Output of a DFT surrogate for known or invented materials (not calculations):

| compound | space group | functional | distance to the next conduction band [eV] |
|---|---|---|---|
| CsInCr2Br8 | P-3 | ML-r2SCAN+rVV10 | 0.44 |
| trigonal Se2IrAuH6 | P-3m1, no. 164 | ML-r²SCAN | 0.95 |
| orthorhombic CsSb (cesium monoantimonide) | P2_12_12_1, no. 19 | ML-r2SCAN+rVV10 | 0.08 |
| monoclinic TlAgScCl5 | C2/c, no. 15 | ML-r2SCAN+rVV10 | 0.11 |
| CsNaBr3 | P-1 | ML-r2SCAN+rVV10 | 1.90 |
| VO(AsO4) | Pnma | ML-r²SCAN | 0.00 |
| orthorhombic Ba2TlReO6 | Pca2_1, no. 29 | ML-r2SCAN+rVV10 | 0.00 |
| monoclinic BiScS3 | P2_1/m, no. 11 | ML-r2SCAN+rVV10 | 0.33 |